# A fitted model's guesses for possibly hypothetical materials

Pb(111)–single-layer MoSSe (S side down) interface | ML-r²SCAN+rVV10 | unrelaxed work of separation W_sep 0.5 J m⁻²
ZrSiS–single-layer α-In2Se3 (octahedral In down) interface | ML-r²SCAN+rVV10 | unrelaxed work of separation W_sep 0.3 J m⁻²
Ag(100)–single-layer InSe interface | ML-r²SCAN+rVV10 | unrelaxed work of separation W_sep 0.6 J m⁻²
Ru(11-20)–single-layer Bi2Se3 interface | ML-r²SCAN+rVV10 | unrelaxed work of separation W_sep 5.0 J m⁻²
Bi(01-12)–single-layer BiOCl interface | ML-r²SCAN+rVV10 | unrelaxed work of separation W_sep 0.2 J m⁻²
monolayer GaTe on Ag(110) | ML-r²SCAN+rVV10 | unrelaxed work of separation W_sep 0.6 J m⁻²
Ca2N–single-layer HfSe2 interface | ML-r²SCAN+rVV10 | unrelaxed work of separation W_sep 1.8 J m⁻²
NbC(100)–single-layer GaSe interface | ML-r²SCAN+rVV10 | unrelaxed work of separation W_sep 0.6 J m⁻²
CoSi2(111)–single-layer GaTe interface | ML-r²SCAN+rVV10 | unrelaxed work of separation W_sep 0.3 J m⁻²
W(100)–single-layer MoSe2 interface | ML-r²SCAN+rVV10 | unrelaxed work of separation W_sep 2.1 J m⁻²
monolayer PtTe2 on Rh(100) | ML-r²SCAN+rVV10 | unrelaxed work of separation W_sep 2.2 J m⁻²
Sc(0001)–single-layer GaS interface | ML-r²SCAN+rVV10 | unrelaxed work of separation W_sep 6.0 J m⁻²
TiSe2–single-layer WS2 interface | ML-r²SCAN+rVV10 | unrelaxed work of separation W_sep 0.3 J m⁻²
Ti3C2Cl2–single-layer ZrNCl interface | ML-r²SCAN+rVV10 | unrelaxed work of separation W_sep 0.2 J m⁻²
IrO2(110)–single-layer MoSSe (S side down) interface | ML-r²SCAN+rVV10 | unrelaxed work of separation W_sep 0.5 J m⁻²
Pt(100)–single-layer GaS interface | ML-r²SCAN+rVV10 | unrelaxed work of separation W_sep 1.3 J m⁻²